These calculated values have been blurred a little, so none is exact.

With approximate DFT (r2SCAN), the E_rel (lowest found at r = 4.47 Å, q = -4, zero at the nearest pair) for the C_O–Sr_Hf complex in polar orthorhombic HfO2 (Pca2_1, #29) is -1.0 eV.
The approximate DFT (r2SCAN) result for the E_rel (lowest found at r = 4.77 Å, q = 0, zero at the nearest pair) of the Se_S–V_S complex in 2H-MoS2 is about -0.11 eV.
Next is the B_Al–S_N complex in AlN, where approximate DFT (r2SCAN) puts the E_rel (lowest found at r = 3.64 Å, q = +1, zero at the nearest pair) at 1.1 eV.
What does approximate DFT (r2SCAN) give for the E_rel (lowest found at r = 3.76 Å, q = 0, zero at the nearest pair) of the B_Si–F_O complex in Si2N2O (Cmc2_1, #36)? 2.0 eV.
According to approximate DFT (r2SCAN), the E_rel (lowest found at r = 3.74 Å, q = -2, zero at the nearest pair) for the O_N–V_Ga complex in GaN equals about 1.55 eV.
Next is Ta on Sn's site next to Zn on Sn's site in rutile SnO2 (P42/mnm), where approximate DFT (r2SCAN) puts the E_rel (lowest found at r = 4.76 Å, q = -1, zero at the nearest pair) at 0.9 eV.
Q: What is the approximate DFT (r2SCAN) E_rel (lowest found at r = 4.37 Å, q = +1, zero at the nearest pair) for N on O's site next to a vacancy of O in bixbyite In2O3 (Ia-3)? A: 0.6 eV.
Based on approximate DFT (r2SCAN), the E_rel (lowest found at r = 4.36 Å, q = -1, zero at the nearest pair) for the Ge_Si–Sc_Si complex in 4H-SiC is estimated at 0.01 eV.
Approximate DFT (r2SCAN) | F on O's site next to Ti on Al's site in alpha-Al2O3 (R-3c) | E_rel (lowest found at r = 3.56 Å, q = +2, zero at the nearest pair) | -0.18 eV
Method: approximate DFT (r2SCAN); property: E_rel (lowest found at r = 4.54 Å, q = +1, zero at the nearest pair); structure: O on N's site next to Sc on Ga's site in wurtzite GaN (P63mc); value: 0.5 eV.
System: the C_O–Mg_Hf complex in polar orthorhombic HfO2 (Pca2_1, #29); functional: approximate DFT (r2SCAN); E_rel (lowest found at r = 3.26 Å, q = -4, zero at the nearest pair): about -0.11 eV.
The approximate DFT (r2SCAN) result for the E_rel (lowest found at r = 3.79 Å, q = +2, zero at the nearest pair) of F on O's site next to Ga on Zn's site in wurtzite ZnO (P63mc) is -0.49 eV.
Approximate DFT (r2SCAN) | Be on Ga's site next to Zn on Ga's site in CuAu-I ordered InGaAs2 (P-4m2, an ordered alloy) | E_rel (lowest found at r = 5.92 Å, q = -2, zero at the nearest pair) | -0.04 eV
